Task: estimate the ML-r2SCAN+rVV10 result for triclinic B1 Cl4 F2 Ge12 H13 (P-1, No. 2).
Answer: effective mass of holes 1.7 m_e

Task: estimate the ML-r2SCAN meta-GGA result for Lu8Mn3Al4Mo9 (P1).
Answer: estimated band gap Eg 0.0 eV

Task: estimate the ML-r2SCAN+rVV10 result for cubic In1 N6 Pa3 (Ia-3, No. 206).
Answer: effective mass of holes 1.3 m_e

Q: What does ML-r2SCAN+U give for orthorhombic Ni2 O5 Sc2 (Cmcm, No. 63)?
A: The formation enthalpy is -2.6 eV atom⁻¹.

Q: What does ML-r2SCAN+rVV10 with HSE06 band edges give for Im-3 IrP3(110) on Fm-3m CaF2(110)?
A: The ΔEv (IrP3 relative to CaF2) is 6.2 eV.

Q: What does ML-r2SCAN meta-GGA give for hexagonal Ba5 Pb3 (P6_3/mcm, No. 193)?
A: The αV/3 at 300 K is 19 10⁻⁶/K.

Task: estimate the ML-HSE06+SOC result for the In0.125Al0.875As0.4375Sb0.5625–Mg0.9375Hg0.0625S heterointerface on a (001) AlAs0.625Sb0.375 substrate (remark: this method failed a lab check).
Answer: ΔEv (In0.125Al0.875As0.4375Sb0.5625 relative to Hg0.0625Mg0.9375S) 2.3 eV

Q: What does ML-r2SCAN+rVV10 give for triclinic C24H30N6O6S2 (P-1, No. 2)?
A: The effective mass of holes is 10 m_e.